Machine-learning estimates, not calculations

At the ML-r²SCAN+rVV10 level, a CuAl₂(101) (I4/mcm)/MgAu(110) (Pm3̄m) stack shows a work of interfacial separation of 2.04 J m-2. At the ML-r²SCAN+rVV10 level, a NdHg(111) (Pm3̄m)/MoSi₂(110) (I4/mmm) stack shows a work of interfacial separation of 2.44 J m-2. At the ML-r²SCAN+rVV10 level, Fd-3m Y2Ti2O7(100) on P-421m BaS3(001) shows a work of interfacial separation of 0.85 J m-2. At the ML-r²SCAN+rVV10 level, Pm-3m TiTc(111) on Fm-3m PtSn2(111) shows a work of interfacial separation of 4.07 J m-2. According to ML-r²SCAN+rVV10, an Ag(100) (Fm3̄m)/CdS(110) (F4̄3m) stack (remark: this method failed a lab check: work of separation) has a work of interfacial separation of 0.95 J m-2. At the ML-r²SCAN+rVV10 level, a CrB₄(001) (Pnnm)/Pt₃Si(110) (C2/m) stack shows a work of interfacial separation of 3.85 J m-2. At the ML-r²SCAN+rVV10 level, a LiPb(011̄2) (R3̄m)/BaHCl(001) (P4/nmm) stack (remark: this method failed a lab check: work of separation) shows a work of interfacial separation of 0.3 J m-2. At the ML-r²SCAN+rVV10 level, a CoGe(110) (C2/m)/CsS(011) (Immm) stack (remark: this method failed a lab check: work of separation) shows a work of interfacial separation of 0.52 J m-2. According to ML-r²SCAN+rVV10, an Y₂Ge₂O₇(001) (P4₃2₁2)/InOF(011) (Fddd) stack has a work of interfacial separation of 1.74 J m-2. According to ML-r²SCAN+rVV10, a VTc(110) (Pm3̄m)/BaTe₃(100) (P4̄2₁m) stack (remark: this method failed a lab check: work of separation) has a work of interfacial separation of 2.59 J m-2. According to ML-r²SCAN+rVV10, Pm-3m Cu3Au(110) on P63/mmc Ti2AlC(0001) has a work of interfacial separation of 4.01 J m-2. According to ML-r²SCAN+rVV10, P63/mcm Nb5N6(0001) on Pm-3m HoTl(111) has a work of interfacial separation of 3.14 J m-2.